# Estimates from a network trained on simulations for known or invented materials

Ba3 Nb2 Zn3 (Immm, orthorhombic); ML-r2SCAN; mass per unit volume: 5.61 g/cm3